amorphous La0.6Y0.4O1.5 on monolayer MoS2 by ML-r²SCAN with hybrid band edges (remark: a learned potential made the glass; this method failed a lab check) => electron tunneling barrier 3.69 eV
GaN covered by a-Ge₀.₅Nb₀.₅O₁.₃₇N₀.₅₉ by ML-r²SCAN with hybrid band edges (remark: a learned potential made the glass; this method failed a lab check) => electron tunneling barrier 0.58 eV
GaAs covered by a-Y₀.₈Si₀.₂O₁.₆ by ML-r²SCAN with hybrid band edges (remark: a learned potential made the glass; this method failed a lab check) => electron tunneling barrier 2.21 eV
4H-SiC covered by a-Si₀.₆Mg₀.₄O₀.₉₇N₀.₄₂ by ML-r²SCAN with hybrid band edges (remark: a learned potential made the glass; this method failed a lab check) => electron tunneling barrier 1.67 eV
4H-SiC covered by a-Zr₀.₈Ta₀.₂O₂.₁ by ML-r²SCAN with hybrid band edges (remark: a learned potential made the glass; this method failed a lab check) => electron tunneling barrier 0.30 eV
amorphous Ti0.6Dy0.4O1.8 on 4H-SiC by ML-r²SCAN with hybrid band edges (remark: a learned potential made the glass; this method failed a lab check; 4f levels left out) => electron tunneling barrier -0.28 eV
GaAs covered by a-Ga₀.₉Sr₀.₁O₁.₄₅ by ML-r²SCAN with hybrid band edges, after melting in r²SCAN (remark: this method failed a lab check) => electron tunneling barrier 0.10 eV
single-layer MoS₂ covered by a-Hf₀.₆Nb₀.₄O₂.₂ by ML-r²SCAN with hybrid band edges (remark: a learned potential made the glass; this method failed a lab check) => electron tunneling barrier 1.15 eV